Quick answer: Pb₄Sn has a room-temperature ML-estimated Debye temperature of 120 kelvins.

Quick answer: GeFeSe3 has a room-temperature ML-estimated Debye temperature of 190 kelvins.

Quick answer: GeLiO₄Tb has a room-temperature ML-estimated Debye temperature of 340 kelvins.

Quick answer: La3Co2B2N3 has a room-temperature ML-estimated Debye temperature of 400 kelvins.